Formula; Symmetry; Method; Result
lanthanum rhodium silicide (La3Rh3Si2); Pnma; ML-r2SCAN, quasi-harmonic to first order; mean linear thermal expansion coefficient at room temperature from r2SCAN 10.7 ppm/K
Mn2Zn8Te3S7; P6_3/m; ML-r2SCAN+rVV10; direction-averaged coefficient of linear thermal expansion (CLTE) at room temperature 7.1 ppm/K
bismuth cadmium oxide (Bi2CdO4); P2/c; ML-r²SCAN; direction-averaged coefficient of linear thermal expansion (CLTE) at room temperature 9.4 ppm/K
Zr10Sn7GePd2; Pm-3; ML-r2SCAN, quasi-harmonic to first order; mean linear thermal expansion coefficient at room temperature from r2SCAN 9.7 ppm/K
SrZrTeO6; P-31c; ML-r2SCAN, quasi-harmonic to first order; mean linear thermal expansion coefficient at room temperature from r2SCAN 6.3 ppm/K
zinc platinum oxide (Zn4PtO6); R-3c; ML-r2SCAN, quasi-harmonic to first order; mean linear thermal expansion coefficient at room temperature from r2SCAN 8.7 ppm/K
Ti4Pd7Ag6; Im-3m; ML-r²SCAN; direction-averaged coefficient of linear thermal expansion (CLTE) at room temperature 14.1 ppm/K
AcCu2; I41/amd; ML-r²SCAN; direction-averaged coefficient of linear thermal expansion (CLTE) at room temperature 13.7 ppm/K
CsTl(NO3)2; C2/c; ML-r2SCAN, quasi-harmonic to first order; mean linear thermal expansion coefficient at room temperature from r2SCAN 29.0 ppm/K
ZrONH; C2/m; ML-r2SCAN+rVV10, quasi-harmonic to first order; mean linear thermal expansion coefficient at room temperature from r2SCAN 7.3 ppm/K
vanadium chromium oxide (VCrO2); Fm-3m; ML-r2SCAN, quasi-harmonic to first order; mean linear thermal expansion coefficient at room temperature from r2SCAN 7.6 ppm/K
intermetallic Sc4Bi3; I-43d; ML-r2SCAN, quasi-harmonic to first order; mean linear thermal expansion coefficient at room temperature from r2SCAN 14.5 ppm/K